Li5V3B10RhF2 [R-3m]
functional: ML-r²SCAN
E_form: -0.99 eV atom⁻¹

SrNb4VO12 [P1]
functional: ML-r²SCAN+U
E_form: -2.98 eV atom⁻¹

Na2YMoO4(PO4) [Ibca]
functional: ML-r²SCAN
E_form: -2.71 eV atom⁻¹

Rb3EuSb2O6 [P-3m1]
functional: ML-r²SCAN
E_form: -2.01 eV atom⁻¹

Ni2As2O7 [C2/c]
functional: ML-r²SCAN
E_form: -1.30 eV atom⁻¹

MgBeHfO4 [Pnma]
functional: ML-r²SCAN
E_form: -3.26 eV atom⁻¹

LaAu3In [Cmcm]
functional: ML-r²SCAN
E_form: -0.67 eV atom⁻¹

Re3Si [P4_2/n]
functional: ML-r²SCAN
E_form: -0.09 eV atom⁻¹

LaMg4Pt [Pmma]
functional: ML-r²SCAN
E_form: -0.48 eV atom⁻¹

La12Mg3Zn5In5Pt4 [Immm]
functional: ML-r²SCAN
E_form: -0.68 eV atom⁻¹

Cs2AsTe3 [P2_1/c]
functional: ML-r²SCAN+rVV10
E_form: -0.72 eV atom⁻¹

IrSc4Pt5 [P4/mmm]
functional: ML-r²SCAN
E_form: -1.15 eV atom⁻¹

Y2Au3Ni [Fmmm]
functional: ML-r²SCAN
E_form: -0.71 eV atom⁻¹

Mn4Rh2Pd5Cu [P4/mmm]
functional: ML-r²SCAN
E_form: -0.34 eV atom⁻¹

K5ThHg2Pb4F21 [P2_1]
functional: ML-r²SCAN
E_form: -2.84 eV atom⁻¹

Ti2Ir12Pd7 [P-6]
functional: ML-r²SCAN
E_form: -0.22 eV atom⁻¹

BaAg2GeTh [I4mm]
functional: ML-r²SCAN
E_form: -0.38 eV atom⁻¹

Mg6CoCu6Ge2Pd [Pmm2]
functional: ML-r²SCAN
E_form: -0.20 eV atom⁻¹

Nb4AuN2As [P-6m2]
functional: ML-r²SCAN
E_form: -0.84 eV atom⁻¹

Mg2CdSe3 [P21/c]
functional: ML-HSE06+D3
E_form: -1.13 eV atom⁻¹

BaZn15Be8O24 [P1]
functional: ML-r²SCANh
E_form: -2.14 eV atom⁻¹

SiOs15O32 [Cm]
functional: ML-HSE06+D3
E_form: -1.08 eV atom⁻¹

Sn5Ir6Al [Immm]
functional: ML-r²SCAN
E_form: -0.23 eV atom⁻¹

Yb5Sn3 [P6_3/mcm]
functional: ML-r²SCAN
E_form: -0.75 eV atom⁻¹